# Neural-network predictions for possibly hypothetical materials

[ML-r²SCAN+rVV10] Ga8Al8GeSi3As8Te4 (space group P222), (110) surface: surface energy = 0.88 J/m²